ML-r2SCAN predicts that CaTeIrO₆ in P3̄1c has a predicted least direct gap slope with log volume of 0.46 eV.

ML-r2SCAN predicts that Ca₂AlSbO₆ in R3̄ has a predicted least direct gap slope with log volume of -11.25 eV.